Estimated by a model fitted to DFT

## interface between Pt3Sn(111) and FeSi-structured CoSi(001)
surrogate r²SCAN+rVV10 results
remark: this method has passed no lab check, and failed one on pairs that react
interface separation energy: 3.29 J m-2

## MoTe2(0001) (P63/mmc)/AgScO2(11-20) (R-3m) stack
surrogate r²SCAN+rVV10 results
work of separation per unit area: 0.43 J m-2

## CoSi2(110) (Fm-3m)/Al(110) (Fm-3m) stack
surrogate r²SCAN+rVV10 results
work of separation per unit area: 2.3 J m-2

## NiSi2(110) (Fm-3m)/Cr(110) (Im-3m) stack
surrogate r²SCAN+rVV10 results
work of separation per unit area: 3.74 J m-2